Task: estimate the ML-r²SCANh result for VCdNaO$_4$ [Cmcm] (remark: without LO-TO splitting).
Answer: highest-frequency Γ mode without LO–TO splitting 921 1/cm

Q: What does ML-r2SCAN meta-GGA give for Cr6C5N [Pmm2] (remark: without LO-TO splitting)?
A: The highest-frequency Γ mode without LO–TO splitting is 781 1/cm.

Task: estimate the ML-HSE06 hybrid DFT result for LuAgRb$_2$F$_6$ [I4/m] (remark: without LO-TO splitting).
Answer: highest-frequency Γ mode without LO–TO splitting 504 1/cm

Q: What does ML-r²SCAN0 give for Zr$_5$Ge$_3$O$_{16}$ [P$\bar{4}$] (remark: without LO-TO splitting)?
A: The highest-frequency Γ mode without LO–TO splitting is 839 1/cm.

Q: What does ML-r2SCAN meta-GGA give for MoFe$_3$ [Fm$\bar{3}$m] (remark: without LO-TO splitting)?
A: The highest-frequency Γ mode without LO–TO splitting is 281 1/cm.

Task: estimate the ML-r²SCANh result for Fe$_2$Ca$_3$Ge$_2$O$_{10}$ [Pnma] (remark: without LO-TO splitting).
Answer: highest-frequency Γ mode without LO–TO splitting 847 1/cm

Task: estimate the ML-r2SCAN meta-GGA result for Ga$_4$Ru$_5$Mn [Pm$\bar{3}$m] (remark: without LO-TO splitting).
Answer: highest-frequency Γ mode without LO–TO splitting 256 1/cm

Task: estimate the ML-r2SCAN meta-GGA result for μ-Ni$_6$Nb$_7$ (remark: without LO-TO splitting).
Answer: highest-frequency Γ mode without LO–TO splitting 321 1/cm

Q: What does ML-r2SCAN meta-GGA give for Ti6Ga5 [Ibam] (remark: without LO-TO splitting)?
A: The highest-frequency Γ mode without LO–TO splitting is 315 1/cm.

Task: estimate the ML-r2SCAN meta-GGA result for Hf$_2$PdO$_6$ [P321] (remark: without LO-TO splitting).
Answer: highest-frequency Γ mode without LO–TO splitting 759 1/cm

Task: estimate the ML-HSEsol result for SnCr$_2$BaSe$_6$ [Pmn2$_1$] (remark: without LO-TO splitting).
Answer: highest-frequency Γ mode without LO–TO splitting 288 1/cm

Task: estimate the ML-r²SCAN+U result for Pu$_3$Ba$_2$O$_8$ [P$\bar{1}$] (remark: without LO-TO splitting).
Answer: highest-frequency Γ mode without LO–TO splitting 575 1/cm

Q: What does ML-r2SCAN meta-GGA give for NdAsO$_4$ [P$\bar{3}$] (remark: without LO-TO splitting)?
A: The highest-frequency Γ mode without LO–TO splitting is 891 1/cm.

Task: estimate the ML-r2SCAN meta-GGA result for Bi2CaZrO6 [R3] (remark: without LO-TO splitting).
Answer: highest-frequency Γ mode without LO–TO splitting 650 1/cm

Q: What does ML-r²SCAN+rVV10 give for TlSnCl3 [R-3] (remark: without LO-TO splitting)?
A: The highest-frequency Γ mode without LO–TO splitting is 258 1/cm.

Q: What does ML-r2SCAN meta-GGA give for B3AlAs4 [P-43m] (remark: without LO-TO splitting)?
A: The highest-frequency Γ mode without LO–TO splitting is 656 1/cm.

Q: What does ML-r²SCAN+rVV10 give for Li2SnSiS4 [I-42m] (remark: without LO-TO splitting)?
A: The highest-frequency Γ mode without LO–TO splitting is 511 1/cm.

Task: estimate the ML-PBEsol+U result for As$_2$O$_3$ [R$\bar{3}$c] (remark: without LO-TO splitting).
Answer: highest-frequency Γ mode without LO–TO splitting 784 1/cm

Task: estimate the ML-r²SCAN+rVV10 result for CsCu₂IBrCl [P2₁/m] (remark: without LO-TO splitting).
Answer: highest-frequency Γ mode without LO–TO splitting 241 1/cm

Task: estimate the ML-r²SCAN+U+rVV10 result for Rb3W2Br9 [P63/mmc] (remark: without LO-TO splitting).
Answer: highest-frequency Γ mode without LO–TO splitting 232 1/cm

Task: estimate the ML-r2SCAN meta-GGA result for Al$_3$ScN$_4$ [P6$_3$mc] (remark: without LO-TO splitting).
Answer: highest-frequency Γ mode without LO–TO splitting 775 1/cm

Task: estimate the ML-r²SCAN+U result for NiY$_2$SiO$_6$ [C2/c] (remark: without LO-TO splitting).
Answer: highest-frequency Γ mode without LO–TO splitting 886 1/cm

Task: estimate the ML-r2SCAN meta-GGA result for NaAm2Cr2Sb5O20 [P1] (remark: without LO-TO splitting).
Answer: highest-frequency Γ mode without LO–TO splitting 777 1/cm

Task: estimate the ML-r²SCAN+U result for Ag$_3$Fe$_6$In$_3$Te$_8$Se$_4$ [P$\bar{1}$] (remark: without LO-TO splitting).
Answer: highest-frequency Γ mode without LO–TO splitting 241 1/cm